Estimates for ideal, clean interfaces

formula	method	remark	reversible work per unit area to separate the interface into two free surfaces [J/m^2]
Ru(0001) on a ZnAl2O4(001) substrate	ML-estimated r2SCAN+rVV10	this method failed a lab check: a work of adhesion's change between two substrates	1.3